Sr6Ge2P [P21/c] / ML-r2SCAN meta-GGA / modulus of elasticity in shear: 17 GPa
Mg3Cu8Ir23Pt14 [P3m1, #156] / ML-r2SCAN meta-GGA / modulus of elasticity in shear: 124 GPa
BeZnTeS [P3m1, #156] / ML-r2SCAN+rVV10 / modulus of elasticity in shear: 37 GPa
Hf5Si3 [Pnma, #62] / ML-DFT (PBEsol) / modulus of elasticity in shear: 83 GPa